# Approximate values from a learned model for possibly hypothetical materials (not simulated directly)

Calculations on a-Te-Se-Ge (47 at.% Se and 4 at.% Ge, balance Te) with ML-r2SCAN+rVV10 (remark: a learned potential made the glass) yield a Young's modulus of 16.6 GPa.

With ML-r²SCAN, we obtain for the V_Si^{×} defect in Ir2GeSi (P21, #4) (in the silicon-rich limit) an E_form of 2.26 eV.